Values estimated by a neural network for known or invented materials (not calculations).

Al₄HfCsTeS₉ (space group P3, No. 143), (21̄1̄1)-oriented surface / ML-r2SCAN / ionization potential (IP) 5.21 eV
V₃AlO₉ (space group C2/c, No. 15), Cr_V / ML-r²SCAN with HSE06 band edges (remark: further charges may be stable) / donor level (+1/0) above Ev 2.01 eV
interface between Bi(0001) and LiCl(001) / ML-r²SCAN+rVV10 with HSE06 band edges / n-type Schottky barrier height 3.97 eV
V₂Zr₂SrBa₂O₉ (space group I4/mmm, No. 139), at 300 K / ML-r2SCAN / κL (isotopically pure) 4.8 W m⁻¹ K⁻¹